Estimates for ideal, clean interfaces

We ran ML-predicted r2SCAN+rVV10 on gallium phosphide (100) on top of rubidium fluoride (100) and found that its interface separation energy is 0.56 J/m2.